| crystal | functional | remark | φ$_{Bn}$ [eV] |
|---|---|---|---|
| Sn(101)–single-layer Bi$_2$Te$_3$ interface | ML-r2SCAN+rVV10 with HSE06 band edges | this method failed a lab check | -0.65 |
| Cu(100)–single-layer WSSe (Se side down) interface | ML-r2SCAN+rVV10 with HSE06 band edges | this method failed a lab check | 0.86 |
| Nb(110)–single-layer MoTe$_2$ interface | ML-r2SCAN+rVV10 with HSE06 band edges | this method failed a lab check | 0.62 |
| VN(100)–single-layer MoS$_2$ interface | ML-r2SCAN+rVV10 with HSE06 band edges | this method failed a lab check | 0.22 |